Properties predicted by machine learning for real and hypothetical materials:

We ran ML-r2SCAN with HSE06's shift on amorphous Al19.8Ti14.3Si2.6O63.4 (remark: a learned potential made the glass; this method failed a lab check) and found that its estimated optical band gap Eg from the Tauc plot is 4.28 eV. When the monoclinic Zn2Bi2O5(100) surface [No. 14] is calculated with ML-r2SCAN+rVV10, the ionization energy is 5.33 eV. When hexagonal MnTi3O8 [No. 186] is calculated with ML-r2SCAN+U, the εs is 30.4. We ran ML-r2SCAN on monoclinic CuTiTaO5 [No. 8] (temperature: 300) and found that its Tr(κL)/3 of the isotopically pure material at 300 K (BTE, r2SCAN functional) is 2.48 W/m·K. We ran ML-r2SCAN on In4Ni2Sn3Au6 [P312] and found that its formation energy per atom is -0.17 eV per atom. We ran ML-r2SCAN+rVV10 on the (210) surface of CdZn4Te5 [I-4] and found that its ionization energy is 5.45 eV. When monolayer GaSe on Sn(101) is calculated with ML-r2SCAN+rVV10, the unrelaxed work of separation W_sep is 0.28 J/m². When a substitutional Sm impurity at the Ba site (Sm_Ba) in monoclinic barium titanium sulfide (BaTiS3) [No. 9] is calculated with ML-r2SCAN+rVV10 with HSE06 band edges (remark: further charges may be stable; 4f levels left out), the (1+/0) CTL above the VBM is 1.22 eV.